{"formula": "amorphous 69SiO2·14Al2O3·14TiO2·2.9Ta2O5", "xc": "an ML model of a learned potential", "ρ_mass [g/cm³]": 2.64}